P63/mmc InGaO3(0001) on Pm-3m CsCl(110); ML-r2SCAN+rVV10 (remark: this method failed a lab check); interface separation energy 0.5 J/m2